| crystal | symmetry | functional | result |
|---|---|---|---|
| tetragonal Ag12Au3Ge | #123 | ML-r²SCAN | interband ε_2 at 0.5 eV 117 |
| triclinic C15FN9O2 | #2 | ML-r2SCAN + spin-orbit coupling | spin-splitting energy ΔE (CB) 0.0 meV |
| triclinic F10FePbPdSb | #2 | ML-r2SCAN + spin-orbit coupling | E_g (r2SCAN+SOC) 1.14 eV |
| monoclinic BaCsNbS4 | #11 | ML-r²SCAN | elastic modulus c44 8.6 GPa |
| Ca3Ge6O9N4 | P3 | ML-r²SCAN | largest electromechanical coupling k_t² 0.57 % |
| triclinic Ru7Si8 | #1 | ML-r²SCAN | ħω_p (max) 1.88 eV |
| rhombohedral pyrochlore La3O14Sb3Zn2 | - | ML-r2SCAN shifted to the HSE06 gap | n_c(589 nm) 1.98 |
| triclinic Ag2Br5Na3 | #2 | ML-r2SCAN+rVV10 | estimated SOC-corrected band gap 2.64 eV |